A fitted model's guesses for materials that may not exist

We ran ML-r2SCAN meta-GGA on hexagonal C2SSiZr4 (P-6m2, No. 187) and found that its Poisson ratio is 0.233. We ran ML-r²SCAN+rVV10 on rhombohedral AlGaS2Se (R3m, No. 160) and found that its Poisson ratio is 0.247. When Y4SbAsSn2 (P2/m) is calculated with ML-r²SCAN+rVV10, the Poisson ratio is 0.257. We ran ML-r²SCAN+rVV10 on Nb2AuAsTe4 (P2/m) and found that its Poisson ratio is 0.283. We ran ML-r2SCAN meta-GGA on tetragonal Ir2MgMn4Pt5 (P4/mmm, No. 123) and found that its Poisson ratio is 0.291. When Ni2Pt3Ge (P-6) is calculated with ML-r2SCAN meta-GGA, the Poisson ratio is 0.384. When rhombohedral Bi8Te9 (R-3m, No. 166) is calculated with ML-r²SCAN+rVV10, the Poisson ratio is 0.244. We ran ML-r²SCAN+rVV10 on C22H27I2NPb (Pna21) and found that its Poisson ratio is 0.322. When tetragonal Ga2Ni3Pt (P4mm, No. 99) is calculated with ML-r2SCAN meta-GGA, the Poisson ratio is 0.376. We ran ML-r2SCAN meta-GGA on tetragonal AgIn6Pd3Rh14 (P4/mmm, No. 123) and found that its Poisson ratio is 0.339. We ran ML-r²SCAN+rVV10 on triclinic SSb2Se2 (P-1, No. 2) and found that its Poisson ratio is 0.268. When TaGa2Cu (Fm-3m) is calculated with ML-r2SCAN meta-GGA, the Poisson ratio is 0.316. When triclinic AsH2O4Rb (P-1, No. 2) is calculated with ML-r2SCAN meta-GGA, the Poisson ratio is 0.300. When triclinic Br2Cu9O18V4 (P-1, No. 2) is calculated with ML-r2SCAN meta-GGA, the Poisson ratio is 0.286. When Sr2RuIrN2 (Pmmm) is calculated with ML-r2SCAN meta-GGA, the Poisson ratio is 0.295. We ran ML-r2SCAN meta-GGA on YPt6Sb (P4/mmm) and found that its Poisson ratio is 0.378. We ran ML-r²SCAN+U+rVV10 on monoclinic Fe2O5Rb6 (C2/m, No. 12) and found that its Poisson ratio is 0.349. When rhombohedral Cr2SrZn (R-3m, No. 166) is calculated with ML-r2SCAN meta-GGA, the Poisson ratio is 0.256. We ran ML-r2SCAN meta-GGA on tetragonal Rh2TiZn5 (I4/mmm, No. 139) and found that its Poisson ratio is 0.320. We ran ML-r²SCAN+U on monoclinic As2F2FeNaO6 (P2_1/c, No. 14) and found that its Poisson ratio is 0.251. We ran ML-r2SCAN meta-GGA on tetragonal Mg2PtSrZn (P4/nmm, No. 129) and found that its Poisson ratio is 0.349. We ran ML-r2SCAN meta-GGA on tetragonal Os6ReSc (P4/mmm, No. 123) and found that its Poisson ratio is 0.271. We ran ML-r2SCAN meta-GGA on orthorhombic CuPdRhSe4 (Imma, No. 74) and found that its Poisson ratio is 0.336. When B14H34N4O4 (P-1) is calculated with ML-r²SCAN+rVV10, the Poisson ratio is 0.302. We ran ML-r2SCAN meta-GGA on Sr4Pd3Pt (Pmm2) and found that its Poisson ratio is 0.297. When Li4Ag3Se (Cmcm) is calculated with ML-r2SCAN meta-GGA, the Poisson ratio is 0.307. When orthorhombic Co6GeSi (Cmmm, No. 65) is calculated with ML-r2SCAN meta-GGA, the Poisson ratio is 0.296. We ran ML-r2SCAN meta-GGA on orthorhombic ErGe2Mn4 (Pnnm, No. 58) and found that its Poisson ratio is 0.206. When Zn3MgIn2 (Cmmm) is calculated with ML-r2SCAN meta-GGA, the Poisson ratio is 0.380. We ran ML-r2SCAN meta-GGA on Zn2InCaAs4 (I-42m) and found that its Poisson ratio is 0.345. We ran ML-r2SCAN meta-GGA on YLi2GaS4 (P21) and found that its Poisson ratio is 0.281. We ran ML-r2SCAN meta-GGA on rhombohedral Rh2SiW3 (R-3m, No. 166) and found that its Poisson ratio is 0.308.